Nb3Cr9Ag6Te8S16 [C2]; ML-DFT-r2SCAN (remark: without LO-TO splitting); highest zone-center phonon frequency: 398 cm-1
SiSnGe3Te3Ir4 [P2_1/c], (100) surface plane, from the bulk band edges; ML-DFT-HSE06; ionization energy: 5.18 eV
ZnNbF6 [P-1], neutral zinc-site vacancy (VZn), zinc chemical potential at its upper limit; ML-DFT-r2SCAN; formation energy: 1.09 eV
La2Ag4FePt [P6mm]; ML-DFT-r2SCAN; formation energy: -0.30 eV/atom
MgRu2O6 [P321], neutral oxygen-site vacancy (VO), oxygen chemical potential at its upper limit; ML-DFT-r2SCAN; formation energy: 3.09 eV
crystalline Mo3YN4/amorphous HfO2 stack, interfacial oxygen 7 nm⁻²; ML-DFT-r2SCAN (remark: a learned potential made the glass); unrelaxed work of separation: 3.76 J/m²
Ag12Zn3Al [P4/mmm]; ML-DFT-r2SCAN; bulk modulus: 105 GPa
LiLa2NbO6 [P2_1/c]; ML-DFT-HSE06; predicted band gap: 5.12 eV
TaZn2In [P4/mmm], (113) surface plane; ML-RPBE; adsorption energy of N by RPBE: -1.30 eV
Zn2Si8Tc4As4Pb [Pc], temperature: 300; ML-DFT-r2SCAN; mean lattice thermal conductivity with one isotope of each element at 300 K by the Boltzmann equation in r2SCAN: 4.2 W/(m K)
Pb4Po3I2 [C2/m]; ML-r2SCAN+rVV10; hole mass: 0.204 m_e
BaFe2Se3O12 [R32]; ML-r2SCAN+U and HSE06; electronic permittivity: 3.27
GaAsP (P fraction 0.875)/In0.0625Al0.125Ga0.8125As heterojunction grown on GaAs(001); ML-HSE06 + SOC (remark: this method failed a lab check); electron barrier from the first layer into the second: -0.06 eV
Zr7Ag21Te26 [P-3]; ML-DFT-r2SCAN; phonon-limited resistivity at 300 K: 214 μΩ cm
V2Ga5/ZnO(0001); ML-DFT-r2SCAN; interface energy: 0.61 J/m²
C18H28N2Si2 [P-1]; ML-DFT-r2SCAN; mean lattice thermal conductivity with one isotope of each element at 300 K by the Boltzmann equation in r2SCAN: 1.56 W/(m K)
WBi2 [I4/mcm], (100) surface; ML-RPBE; adsorption energy of H by RPBE: -0.10 eV
Nb4S10 [P-1], (001) surface; ML-r2SCAN+D4; ionization energy: 5.58 eV
Nb2H3 [R-3c]; ML-DFT-r2SCAN; shear modulus: 63 GPa
Sr3Te2S [P-3m1]; ML-r2SCAN+rVV10 (remark: without LO-TO splitting); highest zone-center phonon frequency: 214 cm-1
OsSb6N4H8Cl4 [P-1]; ML-r2SCAN+rVV10; formation energy: -0.42 eV/atom
Ti15Si2Ge3N5 [Pm-3m]; ML-DFT-r2SCAN; formation energy: -1.15 eV/atom
Ba3Ca3Zn2Cu4F24 [P21/c]; ML-DFT-HSE06; predicted band gap: 5.16 eV
MnSn4 [Im-3m]; ML-DFT-r2SCAN; formation energy: 0.11 eV/atom
Ba3ZnNb2O9 [P-3m1], substitutional nickel on the zinc site (NiZn); ML-r2SCAN with HSE06 band edges (remark: further charges may be stable); transition level above valence band (+1/0): 1.24 eV
CoPtTi2O6 [Pcca]; ML-r2SCAN+U; formation energy: -2.30 eV/atom
K2HgH4 [Pnma]; ML-DFT-r2SCAN; electronic permittivity by r2SCAN: 3.09
WN(0001) (P-6m2) on HgCdO2(100) (C2/m); ML-r2SCAN+rVV10 (remark: this method failed a lab check); work of separation: 3.89 J/m²
CaLa8Sc7O24 [P-1], (20-3) surface plane; ML-DFT-r2SCAN; surface energy: 1.10 J/m2
Sc4CoRh2Zn [R-3m], (11-23) surface; ML-DFT-r2SCAN; work function: 3.49 eV
Sm2Mo2C3 [C2/m]; ML-r2SCAN+rVV10; bulk modulus: 161 GPa
CsAsH [C2/m]; ML-r2SCAN+rVV10; predicted band gap: 0.96 eV